## SiNi42B2Mo3 (P-1, No. 2)
ML-r2SCAN results
longitudinal sound speed: 6.19 km/s

## Sc2Bi4ZnAl (P4/mmm, No. 123)
ML-r2SCAN results
mean sound speed: 1.68 km/s

## ordered BaIn0.75Al0.25 (Pmm2, No. 25)
ML-r2SCAN results
rms Fermi velocity: 3.04 ×10⁵ m/s

## CrH2C3O10 (P2_1/c, No. 14)
ML-r2SCAN+U results
gap slope with pressure: 13 meV/GPa

## Ba7Ho14ScCu12O39 (P2_1, No. 4)
ML-r2SCAN results
formation energy with spin-orbit coupling: -2.84 eV/atom

## CsAsS2 (P21/c), (010) surface, from the bulk band edges
ML-r2SCAN+rVV10 results
electron affinity: 2.69 eV

## Sr3Zn9Cu2 (Immm, No. 71)
ML-r2SCAN results
interband ε2 (3 eV): 8.0

## SrPdAg (P63/mmc)
ML-r2SCAN results
interband ε2 (3 eV): 7.9

## Ra2GeTe2S2 (P21/m)
ML-r2SCAN+rVV10 and r2SCAN results
highest polar longitudinal frequency: 386 cm-1

## C12H12N4 (P2_1/c, No. 14)
ML-r2SCAN results
Young's modulus: 12.7 GPa

## Ho3Mn3B8 (Pmm2)
ML-r2SCAN results
resistivity times mean free path: 39.6 ×10⁻¹⁶ Ω m²

## Hf4CN3 (Ia-3d, No. 230)
ML-PBEsol results
states at Fermi level: 0.252 per eV per atom